Surrogate-model predictions

Q: What does estimated r2SCAN+rVV10 give for monoclinic In2Si2O7(010) with a cubic Pt(111) overlayer (remark: this method failed a lab check: work of separation)?
A: The work of separation is 1.62 J/m².

Q: What does estimated r2SCAN+rVV10 give for Pm-3m ScPd3(100) on Fm-3m Co2MnAl(100)?
A: The work of separation is 4.73 J/m².

Task: estimate the estimated r2SCAN+rVV10 result for orthorhombic SrCaGe(100) with a tetragonal TbAsO4(110) overlayer.
Answer: work of separation 0.95 J/m²

Q: What does estimated r2SCAN+rVV10 give for orthorhombic CuTe(001) with a cubic Au(111) overlayer?
A: The work of separation is 0.7 J/m².

Q: What does estimated r2SCAN+rVV10 give for orthorhombic Pd7Se4(110) with an orthorhombic CuTe(001) overlayer?
A: The work of separation is 1.03 J/m².

Q: What does estimated r2SCAN+rVV10 give for I4/mcm Zr2Si(101) on Pnma BaH2(001) (remark: this method failed a lab check: work of separation)?
A: The work of separation is 1.44 J/m².

Task: estimate the estimated r2SCAN+rVV10 result for rhombohedral AlF3(01-12) with a trigonal BaSb2O6(10-12) overlayer.
Answer: work of separation 1.07 J/m²

Task: estimate the estimated r2SCAN+rVV10 result for the NiSi(210)–CuZn(110) interface (remark: this method has passed no lab check, and failed one on pairs that react).
Answer: work of separation 2.78 J/m²

Q: What does estimated r2SCAN+rVV10 give for hexagonal Sc5Ge3(10-10) with a hexagonal Ti2GaC(0001) overlayer?
A: The work of separation is 3.64 J/m².

Task: estimate the estimated r2SCAN+rVV10 result for cubic BaS(100) with a cubic CsH(110) overlayer.
Answer: work of separation 0.46 J/m²

Task: estimate the estimated r2SCAN+rVV10 result for I4/mmm Ba2ZrS4(001) on Fm-3m RbBr(110).
Answer: work of separation 0.34 J/m²

Task: estimate the estimated r2SCAN+rVV10 result for orthorhombic Cu3AsS4(010) with a tetragonal YSi2(101) overlayer (remark: this method failed a lab check: work of separation).
Answer: work of separation 2.35 J/m²

Q: What does estimated r2SCAN+rVV10 give for cubic V3Ge(111) with a cubic Fe(110) overlayer?
A: The work of separation is 4.41 J/m².

Task: estimate the estimated r2SCAN+rVV10 result for cubic Cu3TaTe4(100) with a cubic BaSnO3(100) overlayer.
Answer: work of separation 0.87 J/m²

Task: estimate the estimated r2SCAN+rVV10 result for cubic GaP(110) with a hexagonal Er(0001) overlayer (remark: this method failed a lab check: work of separation).
Answer: work of separation 2.65 J/m²

Task: estimate the estimated r2SCAN+rVV10 result for cubic ScF3(110) with a cubic NbIr3(110) overlayer (remark: this method failed a lab check: work of separation).
Answer: work of separation 1.37 J/m²

Q: What does estimated r2SCAN+rVV10 give for orthorhombic V3B4(001) with a cubic ScSe(100) overlayer?
A: The work of separation is 2.09 J/m².

Q: What does estimated r2SCAN+rVV10 give for tetragonal Pt2Si(112) with an orthorhombic V2C(010) overlayer?
A: The work of separation is 3.73 J/m².

Task: estimate the estimated r2SCAN+rVV10 result for rhombohedral AlF3(10-11) with a trigonal GaAsO4(0001) overlayer.
Answer: work of separation 1.57 J/m²

Task: estimate the estimated r2SCAN+rVV10 result for Pbca HfO2(010) on Ibam SiSe2(110).
Answer: work of separation 0.45 J/m²

Q: What does estimated r2SCAN+rVV10 give for I4/mcm Mo5Si3(101) on P-62m Pd2Si(11-21)?
A: The work of separation is 3.78 J/m².

Task: estimate the estimated r2SCAN+rVV10 result for trigonal BaMg2As2(0001) with an orthorhombic ZrTe5(010) overlayer (remark: this method failed a lab check: work of separation).
Answer: work of separation 0.34 J/m²

Task: estimate the estimated r2SCAN+rVV10 result for monoclinic Y2SiO5(10-1) with an orthorhombic CuTe(001) overlayer (remark: this method failed a lab check: work of separation).
Answer: work of separation 0.28 J/m²

Q: What does estimated r2SCAN+rVV10 give for the corundum-type Al2O3(0001)–Pt3Sn(111) interface (remark: this method failed a lab check: a work of adhesion's change between two substrates)?
A: The work of separation is 1.15 J/m².